LaAgSn (P-6m2) was studied in ML-DFT (r2SCAN), where its 11 component of the elastic stiffness tensor in Voigt notation equals 133 GPa.
orthorhombic ordered Sr0.5Ca0.5Pt (Pmc2_1, orthorhombic) was studied in ML-DFT (r2SCAN), where its ρλ along the worst axis equals 129 ×10⁻¹⁶ Ω m².
Within ML-r²SCAN+U, tetragonal VCrMg6O8 (P4/mmm, tetragonal) is found to have an αs (opaque sample) of 81.6 %.
Within ML-DFT (r2SCAN), tetragonal AlGaRh (I4mm, tetragonal) is found to have a ratio of absorption cross-section to particle volume for a small sphere suspended in water at wavelengths of 400 to 700 nm of 8.71 μm²/μm³.